A fitted model's guesses for materials that may not exist (not calculations)

With ML-r²SCAN+rVV10, we obtain for MgBi4O9 (space group P1) a mean lattice thermal conductivity with one isotope of each element at 300 K by the Boltzmann equation in r2SCAN of 1.98 W/(m K). With ML-r²SCAN with HSE06 band edges, we obtain for an O(F) center in Cs3Zn2F7 (space group I4/mmm) (at the defect's most favorable μ limit) (remark: further charges may be stable) a formation energy with Fermi level in mid gap of 1.44 eV. Calculations on a solid solution of cadmium in iridium at a temperature of 750 K with ML-DFT (r2SCAN) yield a free energy of segregation to grain boundaries of -0.80 eV. With ML-hybrid DFT (HSE06), we obtain for amorphous Y51Al43Sr6 oxide (remark: a learned potential made the glass) an estimated gap with tail states of 5.05 eV. Calculations on Au(001) on CeO2(111) (fluorite structure) with ML-r²SCAN+rVV10 (remark: this method failed a lab check) yield a work of separation of 0.86 J/m². With ML-r²SCAN+rVV10, we obtain for BiF3 (space group R-3) a hole mass of 3.5 m_e. With ML-r²SCAN+rVV10, we obtain for amorphous 23.1B2O3·46.2SiO2·16.8Al2O3·14SrO (remark: a learned potential made the glass) a density of 2.53 g/cm³. Calculations on BaSrTi2O6(110) [perovskite (100)] with an AlP(100) overlayer with ML-r²SCAN+rVV10 with HSE06 band edges yield a valence offset (film less substrate) of 2.12 eV. With an ML model of a dielectric-dependent hybrid + SOC, we obtain for β-Ga2O3/β-AlGa0.75In0.25O3 grown on β-Al0.75In0.5Ga0.75O3(010) (remark: this method failed a lab check) an electron barrier from the first layer into the second of 0.62 eV. Calculations on Cd2I3Cl3 (space group C2) with ML-r²SCANh (remark: without LO-TO splitting) yield a top optical phonon of 243 cm⁻¹. With ML-DFT (r2SCAN), we obtain for the Au3Ga–ZrO2 interface (remark: a learned potential made the glass) a unrelaxed work of separation of 0.97 J/m². With ML-r²SCAN+rVV10, we obtain for amorphous Hf66Sr34 oxide (remark: a learned potential made the glass) a formation energy of -3.63 eV/atom. Calculations on YMnSb2 (space group P4/nmm) with ML-r²SCAN+rVV10 yield a bulk modulus of 68 GPa. Calculations on the MgEr/GaP(110) metal-semiconductor junction with ML-r²SCAN with HSE06 band edges (remark: this method failed a lab check; 4f levels left out) yield an electron barrier of 1.09 eV. With ML-r²SCAN on a learned potential's paths, we obtain for vacancy-mediated tin self-diffusion in tin (space group I4_1/amd) (path: the easiest) a migration barrier of 0.15 eV. With ML-r²SCAN+rVV10, we obtain for I4/mmm Pt2Si(101) on Cmc21 Sr2Nb2O7(010) (remark: this method failed a lab check) a work of separation of 0.73 J/m². Calculations on ScAl3As4 (space group Cc) with ML-r²SCAN+rVV10 yield a hole mass of 1.06 m_e. With ML-r²SCAN+rVV10, we obtain for (NH4)2Ge(C2O4)2·2H2O (space group P2_1/c) an energy of formation of -0.98 eV per atom. With ML-DFT (r2SCAN), we obtain for amorphous Si18Te43As39 (remark: a learned potential made the glass) a static dielectric constant of 15.1. With ML-DFT (r2SCAN), we obtain for the crystalline HfC–Al2O3 interface (remark: a learned potential made the glass) a unrelaxed work of separation of 1.47 J/m². Calculations on interstitial O in Ba2CdO3 (space group C2/c) with ML-r²SCAN with HSE06 band edges (remark: further charges may be stable) yield a transition level above valence band (0/-1) of 1.82 eV. With ML-DFT (r2SCAN), we obtain for the (12-1) facet of HfPaCr7SiGe (space group P2_1) a work function of 3.88 eV. Calculations on monolayer α-In2Se3 (tetrahedral In down) on Pt3Sn(111) with ML-r²SCAN+rVV10 with HSE06 band edges (remark: this method failed a lab check) yield an electron barrier of 0.74 eV. With ML-r²SCANh, we obtain for Mn2(AsO4)(OH) (space group Pnnm) an electronic permittivity of 3.12. Calculations on the (101) facet of SrH(OH) (space group P4/nmm) with ML-DFT (r2SCAN) yield a surface energy of 0.42 J/m². Calculations on Zr2SnF2 (space group P6_3/mmc) with ML-DFT (r2SCAN) yield a shear modulus of 45.0 GPa. Calculations on Ra2NiF6 (space group I4/mmm) with ML-r²SCAN+U+rVV10 yield an energy of formation of -3.53 eV per atom. Calculations on amorphous 42.9La2O3·51.4SiO2·5.7TiO2 with ML-DFT (r2SCAN) (remark: a learned potential made the glass) yield an estimated gap with tail states of 4.10 eV. With ML-RPBE, we obtain for the (110) facet of Cu2MgSrTe4 (space group I-42m) an adsorption energy of CO by RPBE of -0.45 eV. Calculations on KGaSe2 (space group I4/mcm) with ML-hybrid DFT (HSE06) yield an estimated band gap of 2.82 eV. With ML-DFT (r2SCAN), we obtain for MgPt2AuO6 (space group Cmmm) a plasma frequency of 2.17 eV. With ML-r²SCAN+rVV10, we obtain for Ir4Zn2SnAl (space group P4/mmm) an energy of formation of -0.46 eV per atom.